# Output of a DFT surrogate for real and hypothetical materials (not calculations)

[ML-r2SCAN] amorphous SiO2–HfO2 dielectric stack incorporating a layer of Ga–Pb–O with cation fractions of 50% Ga and 50% Pb (remark: a learned potential made the glass; this method failed a lab check; the HfO2 is largely crystalline): ΔVth = -0.56 V
[ML-r2SCAN] amorphous SiO2–HfO2 dielectric stack incorporating a layer of Rb–Ta–O with cation fractions of 50% Rb and 50% Ta (remark: a learned potential made the glass; this method failed a lab check; the HfO2 is largely crystalline): ΔVth = -1.18 V